{"compound": "Ba3TiS5(001) (I4/mcm) on a MoO3(100) (Pnma) substrate", "method": "ML-r²SCAN+rVV10 with HSE06 band edges", "valence-band edge of Ba3TiS5 above that of MoO3 [eV]": 2.91}
{"compound": "Si8Ag4Pd4Pt4Au3", "space_group": "P4/mmm, No. 123", "method": "ML-r2SCAN", "plasma frequency [eV]": 4.45}
{"compound": "Cmcm YGe3(021) on Pm-3m FeNi3(110), fit 3", "method": "ML-r²SCAN+rVV10", "remark": "this method failed a lab check", "work of separation per unit area [J/m2]": 3.44}
{"compound": "a-In22.6Hf18.5O34.7N24.1", "method": "ML-r²SCAN with HSE06's shift", "remark": "a learned potential made the glass; this method failed a lab check", "predicted Tauc band gap [eV]": 2.50}